Surrogate-model predictions

tetragonal InGaP<sub>2</sub>(100) [zincblende (110)] covered by tetragonal CuAlS<sub>2</sub>(101) by ML-estimated r²SCAN+rVV10 → work of separation 0.94 J/m²
monoclinic TaTe<sub>2</sub>(20-1) covered by cubic Ni(100) by ML-estimated r²SCAN+rVV10 → work of separation 1.76 J/m²
cubic RuGe(100) covered by cubic RuAl(100) by ML-estimated r²SCAN+rVV10 (remark: this method failed a lab check: work of separation) → work of separation 4.35 J/m²
orthorhombic YScO<sub>3</sub>(110) covered by orthorhombic Ge<sub>2</sub>ON<sub>2</sub>(110) by ML-estimated r²SCAN+rVV10 → work of separation 2.19 J/m²
rhombohedral Sb<sub>2</sub>Te<sub>2</sub>Se(0001) covered by hexagonal YCu<sub>5</sub>(10-10) by ML-estimated r²SCAN+rVV10 (remark: this method failed a lab check: work of separation) → work of separation 1.72 J/m²
monoclinic ZrTe<sub>3</sub>(001) covered by cubic VN(100) by ML-estimated r²SCAN+rVV10 → work of separation 0.76 J/m²
orthorhombic LaGaO<sub>3</sub>(100) covered by cubic LaPt<sub>2</sub>(110) by ML-estimated r²SCAN+rVV10 (remark: this method failed a lab check: work of separation) → work of separation 2.15 J/m²
cubic V<sub>3</sub>Sb(110) covered by hexagonal Ti(10-10) by ML-estimated r²SCAN+rVV10 → work of separation 4.98 J/m²
hexagonal Na<sub>3</sub>Sb(0001) covered by trigonal Mg<sub>4</sub>Nb<sub>2</sub>O<sub>9</sub>(0001) by ML-estimated r²SCAN+rVV10 → work of separation 1.38 J/m²
P4/mmm BaNb7O9(001) on P6/mmm CoSn(10-10) by ML-estimated r²SCAN+rVV10 → work of separation 1.26 J/m²
orthorhombic GeSe(100) covered by rhombohedral Bi<sub>2</sub>Te<sub>3</sub>(0001) by ML-estimated r²SCAN+rVV10 → work of separation 0.31 J/m²
C2/m TaAs2(20-1) on R-3m Sr2NBr(0001) by ML-estimated r²SCAN+rVV10 (remark: this method failed a lab check: work of separation) → work of separation 0.31 J/m²
orthorhombic RuAl<sub>2</sub>(101) covered by tetragonal Fe<sub>2</sub>B(001) by ML-estimated r²SCAN+rVV10 (remark: this method failed a lab check: work of separation) → work of separation 4.22 J/m²
orthorhombic BaZnF<sub>4</sub>(110) covered by tetragonal MgGeP<sub>2</sub>(001) by ML-estimated r²SCAN+rVV10 → work of separation 1.26 J/m²
tetragonal TiH<sub>2</sub>(112) covered by cubic V(100) by ML-estimated r²SCAN+rVV10 → work of separation 3.68 J/m²
R-3m RbHoSe2(10-14) on F-43m TiNiSn(110) by ML-estimated r²SCAN+rVV10 → work of separation 1.12 J/m²
tetragonal NbP(001) covered by orthorhombic TaNi<sub>3</sub>(001) by ML-estimated r²SCAN+rVV10 → work of separation 4.56 J/m²
tetragonal CaZnF<sub>4</sub>(001) covered by cubic Cs(110) by ML-estimated r²SCAN+rVV10 (remark: this method failed a lab check: work of separation) → work of separation 0.51 J/m²
tetragonal TbPO<sub>4</sub>(110) covered by cubic BaNbO<sub>3</sub>(111) by ML-estimated r²SCAN+rVV10 (remark: this method failed a lab check: work of separation) → work of separation 1.8 J/m²
cubic VH<sub>2</sub>(110) covered by cubic FeNi<sub>3</sub>(110) by ML-estimated r²SCAN+rVV10 → work of separation 3.8 J/m²
cubic Cu(110) covered by hexagonal WN(0001) by ML-estimated r²SCAN+rVV10 → work of separation 4.46 J/m²
cubic VH<sub>2</sub>(110) covered by tetragonal V<sub>8</sub>N(110) by ML-estimated r²SCAN+rVV10 → work of separation 4.46 J/m²
orthorhombic FeAs<sub>2</sub>(010) covered by tetragonal Sn(100) by ML-estimated r²SCAN+rVV10 (remark: this method failed a lab check: work of separation) → work of separation 1.12 J/m²
trigonal CaI<sub>2</sub>(0001) covered by orthorhombic ScGe(001) by ML-estimated r²SCAN+rVV10 (remark: this method failed a lab check: work of separation) → work of separation 0.29 J/m²